| Formula | Symmetry | Functional | Predicted absorption onset relative to the band gap [eV] |
|---|---|---|---|
| La₃In₈Bi₂₁Te₄₈ | Cmc2₁, no. 36 | ML-r2SCAN+rVV10 shifted to the HSE06 gap | 0.25 |